{"formula": "Si0.875Sn0.125/Si0.28125Ge0.65625Sn0.0625 heterojunction, (001) orientation, at the in-plane lattice constant of Si0.5Ge0.5", "xc": "ML-HSE06 + SOC", "remark": "this method failed a lab check", "electron barrier from the first layer into the second [eV]": 0.28}
{"formula": "Al0.125Ga0.875Sb/CdS0.8125Te0.1875 heterojunction, (001) orientation, at the in-plane lattice constant of InP", "xc": "ML-HSE06 + SOC", "remark": "this method failed a lab check", "electron barrier from the first layer into the second [eV]": -0.84}
{"formula": "Hg0.25Mg0.75Te/Hg0.6875Cd0.3125S0.0625Te0.9375 heterojunction, (001) orientation, at the in-plane lattice constant of CdS0.0625Te0.9375", "xc": "ML-HSE06 + SOC", "remark": "this method failed a lab check", "electron barrier from the first layer into the second [eV]": -1.13}
{"formula": "Al0.625Ga0.375As/In0.125Ga0.875As0.375P0.625 on AlAs(001)", "xc": "ML-HSE06 + SOC", "remark": "this method failed a lab check", "electron barrier from the first layer into the second [eV]": -0.12}
{"formula": "Cd0.75Mg0.25Te/CdS0.1875Te0.8125 heterojunction, (001) orientation, at the in-plane lattice constant of CdTe", "xc": "ML-HSE06 + SOC", "remark": "this method failed a lab check", "electron barrier from the first layer into the second [eV]": -0.45}
{"formula": "In0.8125Al0.1875As0.625Sb0.375/Cd0.8125Mg0.1875Se heterojunction, (001) orientation, at the in-plane lattice constant of InAs", "xc": "ML-HSE06 + SOC", "remark": "this method failed a lab check", "electron barrier from the first layer into the second [eV]": 0.02}
{"formula": "InAs0.625P0.375/Al0.75Ga0.25As0.375Sb0.625 on InAs(001)", "xc": "ML-HSE06 + SOC", "remark": "this method failed a lab check", "electron barrier from the first layer into the second [eV]": 1.02}
{"formula": "AlAs0.6875P0.3125/GaAs0.5P0.5 heterojunction, (001) orientation, at the in-plane lattice constant of GaP", "xc": "ML-HSE06 + SOC", "remark": "this method failed a lab check", "electron barrier from the first layer into the second [eV]": 0.56}
{"formula": "ZnS0.0625Te0.9375/Al0.25Ga0.75As0.125Sb0.875 on InAs(110)", "xc": "ML-HSE06 + SOC", "remark": "this method failed a lab check", "electron barrier from the first layer into the second [eV]": -0.38}
{"formula": "Mg0.25Zn0.75O/In0.0625Al0.9375N heterojunction, (0001) orientation, at the in-plane lattice constant of GaN", "xc": "ML-HSE06 + SOC", "remark": "this method failed a lab check", "electron barrier from the first layer into the second [eV]": 1.03}
{"formula": "GaAs0.8125Sb0.1875/AlAs heterojunction, (110) orientation, at the in-plane lattice constant of Ge", "xc": "ML-HSE06 + SOC", "remark": "this method failed a lab check", "electron barrier from the first layer into the second [eV]": 0.02}
{"formula": "Si0.875Sn0.125/Si0.15625Ge0.84375 on Ge(001)", "xc": "ML-HSE06 + SOC", "remark": "this method failed a lab check", "electron barrier from the first layer into the second [eV]": 0.51}
{"formula": "In0.0625Al0.3125Ga0.625Sb/GaP0.0625Sb0.9375 heterojunction, (001) orientation, at the in-plane lattice constant of InP", "xc": "ML-HSE06 + SOC", "remark": "this method failed a lab check", "electron barrier from the first layer into the second [eV]": -0.05}
{"formula": "Ge0.96875Sn0.03125/Si0.96875Ge0.03125 heterojunction, (001) orientation, at the in-plane lattice constant of Ge", "xc": "ML-HSE06 + SOC", "remark": "this method failed a lab check", "electron barrier from the first layer into the second [eV]": -0.73}
{"formula": "In0.5625Al0.4375P/Al0.75Ga0.25As heterojunction, (110) orientation, at the in-plane lattice constant of GaAs", "xc": "ML-HSE06 + SOC", "remark": "this method failed a lab check", "electron barrier from the first layer into the second [eV]": 0.11}
{"formula": "Zn0.375Mg0.625Se/InAs0.125P0.875 on In0.25Al0.75As(001)", "xc": "ML-HSE06 + SOC", "remark": "this method failed a lab check", "electron barrier from the first layer into the second [eV]": -0.59}
{"formula": "Al0.875Ga0.125As0.375Sb0.625/In0.5625Al0.4375As heterojunction, (001) orientation, at the in-plane lattice constant of InP", "xc": "ML-HSE06 + SOC", "remark": "this method failed a lab check", "electron barrier from the first layer into the second [eV]": -0.53}
{"formula": "Cd0.625Mg0.375Te/In0.8125Al0.1875Sb heterojunction, (001) orientation, at the in-plane lattice constant of CdTe", "xc": "ML-HSE06 + SOC", "remark": "this method failed a lab check", "electron barrier from the first layer into the second [eV]": -0.55}
{"formula": "Mg0.375Zn0.625O/GaN heterojunction, (0001) orientation, at the in-plane lattice constant of Al0.1875Ga0.8125N", "xc": "ML-HSE06 + SOC", "remark": "this method failed a lab check", "electron barrier from the first layer into the second [eV]": -0.18}
{"formula": "Cd0.3125Mg0.6875S/Si0.1875Ge0.75Sn0.0625 heterojunction, (001) orientation, at the in-plane lattice constant of GaAs", "xc": "ML-HSE06 + SOC", "remark": "this method failed a lab check", "electron barrier from the first layer into the second [eV]": -0.05}
{"formula": "In0.5Ga0.5As0.1875P0.8125/In0.3125Al0.6875P heterojunction, (110) orientation, at the in-plane lattice constant of InP", "xc": "ML-HSE06 + SOC", "remark": "this method failed a lab check", "electron barrier from the first layer into the second [eV]": 0.29}
{"formula": "InAs0.9375P0.0625/InAs0.0625P0.9375 heterojunction, (110) orientation, at the in-plane lattice constant of InP", "xc": "ML-HSE06 + SOC", "remark": "this method failed a lab check", "electron barrier from the first layer into the second [eV]": 0.34}
{"formula": "Si0.25Ge0.71875Sn0.03125/Si0.53125Ge0.46875 on InP(001)", "xc": "ML-HSE06 + SOC", "remark": "this method failed a lab check", "electron barrier from the first layer into the second [eV]": -0.19}
{"formula": "Al0.375Ga0.625Sb/In0.5625Al0.4375As0.6875Sb0.3125 on GaAs(001)", "xc": "ML-HSE06 + SOC", "remark": "this method failed a lab check", "electron barrier from the first layer into the second [eV]": -0.11}
{"formula": "In0.5Ga0.5As0.9375Sb0.0625/InP on InP(001)", "xc": "ML-HSE06 + SOC", "remark": "this method failed a lab check", "electron barrier from the first layer into the second [eV]": 0.31}
{"formula": "ZnS0.4375Te0.5625/InP heterojunction, (001) orientation, at the in-plane lattice constant of GaAs", "xc": "ML-HSE06 + SOC", "remark": "this method failed a lab check", "electron barrier from the first layer into the second [eV]": -0.67}
{"formula": "In0.1875Ga0.8125As/In0.5625Ga0.4375P heterojunction, (001) orientation, at the in-plane lattice constant of GaAs", "xc": "ML-HSE06 + SOC", "remark": "this method failed a lab check", "electron barrier from the first layer into the second [eV]": 0.31}
{"formula": "GaP/In0.375Ga0.625As0.0625P0.9375 on GaP(001)", "xc": "ML-HSE06 + SOC", "remark": "this method failed a lab check", "electron barrier from the first layer into the second [eV]": -0.11}
{"formula": "ZnS0.125Te0.875/InP heterojunction, (001) orientation, at the in-plane lattice constant of InP", "xc": "ML-HSE06 + SOC", "remark": "this method failed a lab check", "electron barrier from the first layer into the second [eV]": -0.94}
{"formula": "In0.25Ga0.75As/MgSe0.75Te0.25 on In0.625Al0.375P(001)", "xc": "ML-HSE06 + SOC", "remark": "this method failed a lab check", "electron barrier from the first layer into the second [eV]": 0.77}
{"formula": "CdTe/CdS0.125Te0.875 heterojunction, (110) orientation, at the in-plane lattice constant of InSb", "xc": "ML-HSE06 + SOC", "remark": "this method failed a lab check", "electron barrier from the first layer into the second [eV]": -0.23}
{"formula": "In0.375Al0.625N/In0.0625Al0.8125Ga0.125N heterojunction, (0001) orientation, at the in-plane lattice constant of ZnO", "xc": "ML-HSE06 + SOC", "remark": "this method failed a lab check", "electron barrier from the first layer into the second [eV]": 1.13}